Machine-learning estimates for materials that may not exist (not simulated directly).

Within ML-r²SCAN + SOC, GeIr2Nb2Si [I-4m2, tetragonal] is found to have an energy separation of the spin-split valence bands of 0.03 meV.
BaF5Sb [P21/c, monoclinic] was studied in ML-r²SCAN+U shifted to the HSE06 gap, where its V-number equals 44.0.